Rough figures, taken from calculations and perturbed at random.

The approximate r2SCAN+rVV10 with HSE06 band edges number for the valence band step from the substrate to the film of the orthorhombic AlInN2 (100) [wurtzite (11-20)]/cubic GaAs (110) interface is about -1.0 eV.
For I-42d MgSiAs2(101) on Ima2 Sr2In2O5(100), we find the approximate r2SCAN+rVV10 with HSE06 band edges valence band step from the substrate to the film to be about 0.15 eV.
With exchange and correlation described by approximate r2SCAN+rVV10 with HSE06 band edges, the valence band step from the substrate to the film for the hexagonal ZnS (10-10) [4H polytype]/cubic LiF (100) interface is about 4.05 eV.
For R-3m AgScO2(0001) on P63mc ZnO(0001)A, approximate r2SCAN+rVV10 with HSE06 band edges gives the valence band step from the substrate to the film as 0.67 eV.
Estimated valence band step from the substrate to the film for the tetragonal LaOBr (001)/cubic Lu2O3 (110) interface (approximate r2SCAN+rVV10 with HSE06 band edges): about -1.98 eV.
The valence band step from the substrate to the film obtained with approximate r2SCAN+rVV10 with HSE06 band edges for the rhombohedral Sb2Te3 (0001)/cubic Rb2Se (111) interface is about -0.24 eV.
Based on approximate r2SCAN+rVV10 with HSE06 band edges, the valence band step from the substrate to the film for the cubic PbTe (110)/tetragonal SmSF (001) interface (remark: 4f levels left out) is estimated at about 1.9 eV.
